Estimates for ideal, clean interfaces

compound & functional & remark & interfacial work of separation [J/m^2] \\
\hline
Sr-terminated cubic perovskite-type SrVO₃(001) with an Ag(111) overlayer & ML-estimated r²SCAN+rVV10 & this method has passed no lab check, and failed one on pairs that react & 0.88 \\
Fe₃Si(110) [Fm3̄m] covered by PrPt₂(111) [Fd3̄m] & ML-estimated r²SCAN+rVV10 & - & 3.24 \\
CoGa₃(100) [P4₂/mnm] covered by HoTl(110) [Pm3̄m] & ML-estimated r²SCAN+rVV10 & - & 2.26 \\
Fm-3m Rb2Se(111) on Cmc21 Sr2Nb2O7(010) & ML-estimated r²SCAN+rVV10 & - & 0.34 \\
DyH₂(110) [Fm3̄m] covered by Pd₄Se(001) [P4̄2₁c] & ML-estimated r²SCAN+rVV10 & - & 3.08 \\
NbAu₂(101̄0) [P6/mmm] covered by Pt₃Ge(112) [I4/mcm] & ML-estimated r²SCAN+rVV10 & - & 4.66 \\
Rb₂PtCl₆(100) [Fm3̄m] covered by HoTe(100) [Fm3̄m] & ML-estimated r²SCAN+rVV10 & this method failed a lab check: work of separation & 0.46 \\
BN(0001) [P6₃/mmc] covered by Ti₂GaC(0001) [P6₃/mmc] & ML-estimated r²SCAN+rVV10 & this method failed a lab check: work of separation & 1.15 \\